Estimates, from a fitted model

For each compound: ML-estimated band gap [electron-volts]; ML-estimated bulk modulus [GPa]; ML-estimated Young's modulus [GPa]
hexagonal Ba0.2Co0.8TiS3 (space group P63/mmc, no. 194) is 0.28 67 97
Cs2Cd3S4 is 3.18 27 34.4
Na2Sn0.5Ge1.5Se5 is 2.13 20 25.4
cubic NdLuO3 (space group Ia-3, no. 206) is 5.28 150 184
KCuBr3 is 1.83 15 18.4
Al0.95Bi0.05Se is 2.11 34 45.4
cubic TlAg3TiS4 (space group P-43m, no. 215) is 1.84 36 29.8
Sr0.3Yb0.1Er0.015F2.7 is 2.94 16 19.6
Sr2SiTe2O2 is 2.32 46 56
Ni0.98Cu0.02O is 3.63 190 226
NdAs0.06P0.94Se4 is 1.97 35 41.3
In0.92Ga0.08As is 0.48 60 73
Yb2Fe0.08Ni0.92S4 is 1.29 75 84
Mo0.82W0.18SSe is 1.72 54 94
La6Al2GeS14 is 2.78 62 76
BaTeSe3 is 1.43 26 37.3